Surrogate-model predictions

ML-r2SCAN+rVV10 predicts that a SrTiO3(110)/BiAlO3(11-20) stack has a work of separation of 3.11 J/m².

ML-r2SCAN+rVV10 predicts that a NiAl(110)/MoO3(100) stack (remark: this method failed a lab check: work of separation) has a work of separation of 1.15 J/m².

ML-r2SCAN+rVV10 gives a V6C5(0001)/Na(111) stack a work of separation of 1.48 J/m².

ML-r2SCAN+rVV10 gives Pnma Sb2Se3(101) on Pnma LaAsTe(001) a work of separation of 0.51 J/m².

ML-r2SCAN+rVV10 predicts that Pm-3m TiRu(100) on Pm-3m LaPd3(100) has a work of separation of 5.17 J/m².

ML-r2SCAN+rVV10 predicts that a Ta3S2(010)/In(001) stack has a work of separation of 0.48 J/m².

ML-r2SCAN+rVV10 predicts that P-6m2 TaN(11-20) on P-6m2 MoP(10-10) has a work of separation of 2.9 J/m².

ML-r2SCAN+rVV10 predicts that a ScB2(0001)/hexagonal ZnS(0001)A stack (remark: this method failed a lab check: work of separation) has a work of separation of 1.95 J/m².

ML-r2SCAN+rVV10 predicts that I4/m Ti5Te4(100) on Pm-3m YZn(100) has a work of separation of 1.5 J/m².

ML-r2SCAN+rVV10 predicts that P-43m Cu3NbSe4(110) on R-3c LaAlO3(10-14) has a work of separation of 0.9 J/m².

ML-r2SCAN+rVV10 predicts that a Nb(110)/W2C(111) stack has a work of separation of 4.7 J/m².

ML-r2SCAN+rVV10 predicts that a Ni3Si(110)/Cu3Al(001) stack has a work of separation of 4.19 J/m².

ML-r2SCAN+rVV10 gives a TaN(11-20) [P-62m]/FePd(001) stack a work of separation of 4.24 J/m².

ML-r2SCAN+rVV10 gives Fm-3m GeTe(111) on I41/amd CaCrO4(100) a work of separation of 0.37 J/m².

ML-r2SCAN+rVV10 predicts that a Cu6Sn5(001)/Ba4Sb2O(001) stack (remark: this method failed a lab check: work of separation) has a work of separation of 1.24 J/m².

ML-r2SCAN+rVV10 gives an Yb3Si5(10-11)/Mo(100) stack a work of separation of 4.06 J/m².

ML-r2SCAN+rVV10 predicts that Fd-3m NdMg2(100) on Pm-3m BaSnO3(110) (remark: this method failed a lab check: work of separation) has a work of separation of 3.01 J/m².

ML-r2SCAN+rVV10 predicts that Sn(100) in contact with InTaO4(010) (remark: this method failed a lab check: a work of adhesion's change between two substrates) has a work of separation of 0.82 J/m².

ML-r2SCAN+rVV10 predicts that Ca(111) in contact with Ti-terminated Ti2GaC(0001) (remark: this method has passed no lab check, and failed one on pairs that react) has a work of separation of 2.13 J/m².

ML-r2SCAN+rVV10 predicts that a Bi2Ru2O7(110)/Y3TaO7(100) stack (remark: this method failed a lab check: work of separation) has a work of separation of 2.02 J/m².

ML-r2SCAN+rVV10 predicts that a Cu3Al(100)/RuAl(110) stack has a work of separation of 3.74 J/m².

ML-r2SCAN+rVV10 predicts that a PtGe2(110)/HoRh(111) stack has a work of separation of 3.14 J/m².

ML-r2SCAN+rVV10 gives I4/mmm WSi2(101) on Pm-3m LaCd(111) a work of separation of 2.47 J/m².

ML-r2SCAN+rVV10 predicts that a Mo2N(001)/SnO2(100) stack (remark: this method failed a lab check: work of separation) has a work of separation of 2.38 J/m².

ML-r2SCAN+rVV10 gives a PdCoO2(01-15)/Ni2B(211) stack a work of separation of 3.07 J/m².

ML-r2SCAN+rVV10 predicts that a CoGe(100)/PrMg2(110) stack has a work of separation of 3.07 J/m².

ML-r2SCAN+rVV10 predicts that a WN(0001)/ZrS(001) stack has a work of separation of 3.24 J/m².

ML-r2SCAN+rVV10 predicts that W(110) in contact with MgCO3(10−14) (remark: this method failed a lab check: a work of adhesion's change between two substrates) has a work of separation of 0.79 J/m².

ML-r2SCAN+rVV10 predicts that a Sr(0001)/Ni(111) stack has a work of separation of 2.47 J/m².

ML-r2SCAN+rVV10 predicts that a HfW2(111)/Si(100) stack (remark: this method failed a lab check: work of separation) has a work of separation of 4.3 J/m².

ML-r2SCAN+rVV10 gives P4/mmm CoPt(101) on Cmcm ScGe(111) a work of separation of 3.04 J/m².

ML-r2SCAN+rVV10 gives a V(100)/Cu(100) stack a work of separation of 3.22 J/m².